Machine-learning estimates for materials that may not exist (not simulated directly).

[ML-r2SCAN meta-GGA] Mg6Al2SnRu3 in P4/nmm, no. 129: real part of the dielectric function at 633 nm = 3.5
[ML-r2SCAN meta-GGA] TiNiZn2 in Pbcn, no. 60: Fermi velocity vF (rms) = 3.08 ×10⁵ m/s
[ML-r2SCAN meta-GGA] Li6Ba2Mg in C2/m, no. 12: vibrational free energy F_vib at T = 1000 K = -426 meV atom⁻¹
[ML-r2SCAN meta-GGA] La2Pd4Cu3 in Cmce: ε2^inter(1.5 eV) = 24.1
[ML-r2SCAN meta-GGA] ScFe4In in F-43m: bare conduction-electron plasma energy Ep = 3.40 eV
[ML-r2SCAN + SOC] K3Rh2I9 in P6_3/mmc, no. 194: energy separation of the spin-split conduction bands = 0.0 meV
[ML-r2SCAN meta-GGA] Hf3ZrCu2 in P4mm: volume per atom = 18.8 A^3/atom
[ML-r2SCAN+rVV10] rubidium tetrathiomolybdate in Pnma, no. 62: vibrational free energy F_vib at T = 600 K = -186 meV atom⁻¹
[ML-r2SCAN+rVV10] orthorhombic ScAlN2(010) [wurtzite (10-10)]/α-CdP2(100) junction: interfacial dipole shift = -1.56 eV
[ML-r2SCAN meta-GGA] TaCrZn in I4mm: D(EF) = 0.457 per eV per atom
[ML-r2SCAN meta-GGA] SrErPt4 in F-43m: θD = 253 K
[ML-r2SCAN+rVV10] AgPu3Se4 in I4_122, no. 98: D(EF) = 0.384 per eV per atom
[ML-r2SCAN meta-GGA] Zr3TiSb2P2 in P3m1, no. 156: real part of the dielectric function at 633 nm = 4.7
[ML-r2SCAN+rVV10] Nb2PdSe2S4 in C2/m, no. 12: mass-specific isochoric heat capacity at 298 K = 0.348 J/(g K)
[ML-r2SCAN+rVV10] MnTa2Se6(20-1) in C2/m, no. 12: mean in-plane tensile surface stress = 0.19 N/m
[ML-r2SCAN+rVV10] WTeS4 in P-6m2, at 300 K: κ_lat (grain size 100 nm) = 12.5 W m-1 K-1